At the ML-r2SCAN level, the (0001) surface of Mo2ReC3 (space group P-6m2) shows a WF of 4.4 eV. At the ML-r2SCAN level, the (001) facet of Y2Ta3Sn4 (space group #14) shows a WF of 3.8 eV. At the ML-r2SCAN+rVV10 level, the (001) facet of ZrRh2SiC (space group #63) shows a WF of 4.2 eV. According to ML-r2SCAN, the (110) facet of Mn2CoRu4Sb (space group #141) has a WF of 4.5 eV.